Estimated by a model fitted to DFT

Formula	Space group	System	Method	Result
monoclinic ZrO2	P21/c	iron atom at an interstitial site beside boron on the zirconium site	ML-estimated HSE06	association energy for B_Zr(-1) + Fe_i(0) → B_Zr–Fe_i(-1) 1.26 eV
HfO2	Pca21	N_i with charge -1, polar orthorhombic	estimated HSE06	activation energy for migration 1.03 eV